Estimated by a model fitted to DFT

crystal; method; work of separation [J m⁻²]
P-3m1 HfS2(0001) on R-3m GeSb2Te4(0001); ML-predicted r2SCAN+rVV10; 0.24
R-3m Ca2PI (0001) deposited on P63/mmc BN (0001); ML-predicted r2SCAN+rVV10; 0.18
Fm-3m K2SiF6 (111) deposited on R-3c Ga2O3 (0001); ML-predicted r2SCAN+rVV10; 0.63
P6/mmm LaGa2 (10-12) deposited on Fm-3m VN (100); ML-predicted r2SCAN+rVV10; 1.51